Rough figures, taken from calculations and perturbed at random.

With the approximate LDA (Quantum ESPRESSO, on a learned potential's structure, mesh ang: 32) functional, the segregation energy per defect for a Σ3(111) grain boundary in Ir with S for its roomy atom, in a 3-fold cell works out to about 0.0 eV.
For Zr vacancy in ZrSiO4 (I41/amd) (remark: v_Zr(-4) may not be converged), we find the approximate r2SCAN transition level above valence band (-2/-4) to be 0.2 eV.
Density functional theory with approximate r2SCAN puts the vacancy formation energy for V_W-mediated Pt_W diffusion in W at about 3.84 eV.
Based on approximate HSE06, the transition level below conduction band (-1/-2) for the O vacancy in sinoite (Si₂N₂O) is estimated at about -0.2 eV.
The approximate HSE06 data give the binding energy (positive if they attract) (O_C(0) + P_C(+1) → O_C–P_C(+1)) for a complex of P replacing C and O replacing C in 4H-SiC as about 1.0 eV.
The approximate r2SCAN with HSE06 band edges number for the hole barrier of ScSi on CdS(10-10) (remark: this method failed a lab check: a barrier's change between two contacts on one III–V crystal; this method failed a lab check: a barrier's change between two nitrides or other such compounds on Si or Ge) is about 2.67 eV.
Note that the approximate HSE06 binding energy (positive if they attract) (Mg_Al(-1) + N_O(+2) → Mg_Al–N_O(+1)) for a complex of N replacing O and Mg replacing Al in rhombohedral LaAlO₃ (R3̄c, rhombohedral) (remark: Mg_Al–N_O(+1) has rearranged away from the named sites; the host may rearrange around Mg_Al–N_O(+1); the host may rearrange around N_O(+2)) is 0.5 eV.
For reference, the approximate r2SCAN transition level above valence band (-2/-3) for a complex of the B vacancy and C replacing N in h-BN (remark: C_N–v_B(-3) may not be converged; C_N–v_B can rearrange into a lower defect) is 4.4 eV.
Checked the approximate r2SCAN energy relative to the main interface site (in place of Sb, in the first atomic layer of GaSb) for substitutional C on the Sb site at the InAs/GaSb(001) interface (1.33×10¹⁴ cm⁻²) and got about -0.02 eV.
For KCl(110) (Fm3̄m) on Ga₂AsP(112) (P4̄m2) [zincblende (110)], approximate r2SCAN+rVV10 gives the work of separation as 0.35 J/m².
In approximate HSE06, the binding energy (positive if they attract) (C_O(-2) + Ta_Hf(-1) → C_O–Ta_Hf(-3)) associated with C on O's site next to Ta on Hf's site in HfZrO4 (Pc, an ordered alloy) is 0.37 eV.
Approximate r2SCAN+rVV10 with HSE06 band edges predicts the valence offset (film less substrate) for the AlGaN₂(110) (Pmc2₁) [wurtzite (10-10)]/ZrS₂(0001) (P3̄m1) heterojunction to be about 0.27 eV.
Note that the approximate HSE06 binding energy (positive if they attract) (between neutral defects) for a complex of Mg replacing Hf and In replacing Hf in m-HfO₂ (remark: the host may rearrange around In_Hf–Mg_Hf(0)) is 0.81 eV.
The approximate HSE06 data give the binding energy (positive if they attract) (Si_Hf(-1) + Si_Hf(-1) → Si_Hf–Si_Hf(-2)) for a complex of Si replacing Hf and Si replacing Hf in HfZrO₄ (Pc, monoclinic, ordered mixed crystal) (remark: some electrons of Si_Hf–Si_Hf(-2) may be the host's own) as about 0.5 eV.
The short answer is that the approximate HSE06 metastable transition level below conduction band (+1/0) for the Se vacancy in ZnSe is about 2.00 eV.
